Estimates, from a fitted model

compound | ML-estimated formation energy [eV/atom]
Cu2Ni3As2O2: -0.59
Ba2GeMoN4 (I-4): -0.76
Al2Co: -0.40
AsF3: -2.19
SrTeS3 (#5): -0.99
BaSm2O4: -3.56
NiS4: -0.26
Li3WN3 (Cc): -0.75
YbGa3: -0.47
Nd2SiB2O8: -3.38
Tl(NaTe)2: -0.70
Na16Nb2ON8: -0.59
As8Pb9S21 (C2/c): -0.35
As2CoO7Pd (#15): -1.28
Mg15Al2As9H9: -0.50
LuBr3: -2.12